Surrogate-model predictions

monoclinic ZrO2, Fe_i interstitial beside Sc at a Zr site by estimated HSE06 -> binding energy (positive if they attract) (Sc_Zr(-1) + Fe_i(+2) → Sc_Zr–Fe_i(+1)) 0.76 eV
4H-SiC, nearest-neighbor pair of a Be interstitial and substitutional F on the Si sublattice by estimated HSE06 -> binding energy of the complex formed via F_Si(+1) + Be_i(0) → F_Si–Be_i(+1) 3.54 eV
rock-salt MgO, C-on-O substitution adjacent to Y occupying one Mg site by surrogate HSE06 -> energy lowering upon pairing, C_O(+1) + Y_Mg(+1) → C_O–Y_Mg(+2) -0.16 eV
orthorhombic Si2N2O, Zn_Si-V_Si pair by surrogate HSE06 -> fixed-charge binding energy for Zn_Si(-2) + v_Si(-3) → Zn_Si–v_Si(-5) -1.91 eV
monoclinic HfO2, nearest-neighbor pair of substitutional N on the O sublattice and Fe on the Hf site by estimated HSE06 -> binding energy with the Fermi level at mid-gap -0.2 eV
diamond cubic Si (Fd-3m), vacancy on the Si site paired with a Mn_i interstitial by ML-predicted HSE06 -> pair binding energy at total charge -1 2.93 eV
hexagonal La2O3 (P-3m1), one I atom in place of a host O atom and the V_O defect on neighbouring sites by surrogate HSE06 -> binding energy for I_O(+1) + v_O(0) → I_O–v_O(+1) 0.68 eV
monoclinic Ga2O3, single Te atom replacing O as a nearest neighbour of substitutional La on the Ga site by estimated HSE06 -> pair binding energy (La_Ga(0) + Te_O(+4) → La_Ga–Te_O(+4)) 0.69 eV
θ-Al2O3, nearest-neighbour configuration of Sr on the Al sublattice and one B atom in place of a host Al atom by estimated HSE06 -> energy released by the reaction B_Al(0) + Sr_Al(+1) → B_Al–Sr_Al(+1) 1.18 eV
wurtzite AlN (P63mc), Ti-on-Al substitution and one Ni atom in an interstitial position side by side by ML-HSE06 -> energy lowering upon pairing, Ti_Al(+1) + Ni_i(+1) → Ti_Al–Ni_i(+2) -0.49 eV
ceria (CeO2) (Fm-3m), complex of a single Sc atom replacing Ce and N at a site normally held by O at nearest-neighbour separation by surrogate HSE06 -> binding energy for N_O(+2) + Sc_Ce(-1) → N_O–Sc_Ce(+1) 1.05 eV
diamond-cubic Ge, one S atom in place of a host Ge atom with a single C interstitial as its nearest neighbour by ML-predicted HSE06 -> binding energy evaluated at the valence band's top 1.24 eV